Machine-learning estimates for real and hypothetical materials:

When Sr5AgAu4 in P4/mmm is calculated with ML-r²SCAN, the bulk over shear modulus is 2.29.

We ran ML-r²SCAN on Ba2Pd3AgNb4 in C2/c and found that its bulk over shear modulus is 3.12.

We ran ML-r²SCAN on ScAgZnAl in F-43m and found that its bulk over shear modulus is 2.43.

When In4GeN3 in P63/mmc is calculated with ML-r²SCAN, the bulk over shear modulus is 2.15.

We ran ML-r²SCAN on Ti6Al3V4Si9Mo2C3 in C2/c and found that its bulk over shear modulus is 1.36.

When NbON in P21/c is calculated with ML-r²SCAN, the bulk over shear modulus is 2.17.

When Ti2NbAu in P42/mmc is calculated with ML-r²SCAN, the bulk over shear modulus is 1.98.

We ran ML-r2SCAN+rVV10 on SnC3OF6 in P-1 and found that its bulk over shear modulus is 1.98.

When BaFe6Si4 in P-6m2 is calculated with ML-r²SCAN, the bulk over shear modulus is 1.58.

When Pr2MgSc2ZnPd2O12 in P-1 is calculated with ML-r²SCAN, the bulk over shear modulus is 2.23.

When LaRh5As2 in Immm is calculated with ML-r²SCAN, the bulk over shear modulus is 2.69.

We ran ML-r²SCAN on Sr2IrC in Immm and found that its bulk over shear modulus is 1.99.

We ran ML-r²SCAN on Ge3Au in P63/mmc and found that its bulk over shear modulus is 3.20.

We ran ML-r2SCAN+U+rVV10 on Ti2VCl6 in C2/m and found that its bulk over shear modulus is 1.86.

We ran ML-r²SCAN on YAgHfSe4 in Imma and found that its bulk over shear modulus is 3.02.

When Ge3Mg2In4 in C2/m is calculated with ML-r²SCAN, the bulk over shear modulus is 2.81.

We ran ML-r²SCAN on Ni2Ru in I4/mmm and found that its bulk over shear modulus is 2.00.

When AlPdGe2Si in I4mm is calculated with ML-r²SCAN, the bulk over shear modulus is 2.92.

When MoRuRhAl in P21/c is calculated with ML-r²SCAN, the bulk over shear modulus is 2.19.

We ran ML-r²SCAN on Ti2LaAu in P42/mmc and found that its bulk over shear modulus is 2.24.

When Mg3Cu4La2 in C2/m is calculated with ML-r²SCAN, the bulk over shear modulus is 2.56.

We ran ML-r²SCAN on NaYbW2O8 in R-3c and found that its bulk over shear modulus is 2.38.

When Y2Te3 in P21/m is calculated with ML-r²SCAN, the bulk over shear modulus is 1.83.

When BaSrMn2O6 in P4/mmm is calculated with ML-r2SCAN+U, the bulk over shear modulus is 1.45.

We ran ML-r²SCAN on WNi7 in P-6m2 and found that its bulk over shear modulus is 2.92.

We ran ML-r2SCAN+rVV10 on N14H4S12 in P-1 and found that its bulk over shear modulus is 1.81.

When Hf6Zr2TeO18 in Ibca is calculated with ML-r²SCAN, the bulk over shear modulus is 1.95.

We ran ML-r2SCAN+rVV10 on Ca4WP4 in P42/nmc and found that its bulk over shear modulus is 1.95.

When BaInCrF6 in P3m1 is calculated with ML-r2SCAN+U, the bulk over shear modulus is 2.32.

We ran ML-r²SCAN on ThGeI6 in Fm-3m and found that its bulk over shear modulus is 2.10.

When Cs3KCa2F9 in P-3m1 is calculated with ML-r²SCAN, the bulk over shear modulus is 2.07.

We ran ML-r²SCAN on Ba2La10Mg3Ir10 in Aem2 and found that its bulk over shear modulus is 2.96.